Estimated by a model fitted to DFT

- Ta$_2$Se(001)/Mo$_5$Si$_3$(110): estimated r2SCAN+rVV10 interfacial work of separation 1.29 J/m²
- TiAl(101)/ZnSe(110): estimated r2SCAN+rVV10 (remark: this method failed a lab check: work of separation) interfacial work of separation 1.52 J/m²
- TaAs(103)/Cr$_3$C(011): estimated r2SCAN+rVV10 interfacial work of separation 3.6 J/m²
- V$_2$C(111)/Hf$_2$S(10$\bar{1}$2): estimated r2SCAN+rVV10 interfacial work of separation 3.98 J/m²